Crystal & Method & Schottky barrier to the conduction band [eV] \\
\hline
V(110) on BeO(10−10) & ML-r²SCAN+rVV10 with HSE06 band edges & 4.79 \\
V(110) on In2O3(01−12) (corundum structure) & ML-r²SCAN+rVV10 with HSE06 band edges & -0.67 \\
CuZn(110) on PbWO₄(101) & ML-r²SCAN+rVV10 with HSE06 band edges & 1.96 \\
Bi(0001) on CeO₂(111) & ML-r²SCAN+rVV10 with HSE06 band edges & 0.90 \\
Cd(0001) on BaO(001) & ML-r²SCAN+rVV10 with HSE06 band edges & 1.43 \\
Pt₃Sn(111) on corundum-structured Al₂O₃(11−20) & ML-r²SCAN+rVV10 with HSE06 band edges & 3.69 \\
AgMg(110) on KBr(110) (rock salt structure) & ML-r²SCAN+rVV10 with HSE06 band edges & 1.82 \\
Al(111) on WO3(−101) (monoclinic tungsten trioxide structure) & ML-r²SCAN+rVV10 with HSE06 band edges & -0.10 \\
Fe(110) on MgGa₂O₄(001) & ML-r²SCAN+rVV10 with HSE06 band edges & 1.36 \\
Tl(0001) on CaO(110) & ML-r²SCAN+rVV10 with HSE06 band edges & 2.03 \\
Ag(111) on GaN(11−20) & ML-r²SCAN+rVV10 with HSE06 band edges & 1.28 \\
Os(0001) on rutile-structured SiO₂(100) & ML-r²SCAN+rVV10 with HSE06 band edges & 3.04 \\
Ir(001) on CaF₂(110) & ML-r²SCAN+rVV10 with HSE06 band edges & 4.88 \\
Pd(111) on corundum-structured Al₂O₃(0001) & ML-r²SCAN+rVV10 with HSE06 band edges & 5.82 \\
Ti(0001) on Si₂N₂O(010) & ML-r²SCAN+rVV10 with HSE06 band edges & 3.37 \\
Ga(010) on LiF(001) & ML-r²SCAN+rVV10 with HSE06 band edges & 6.44 \\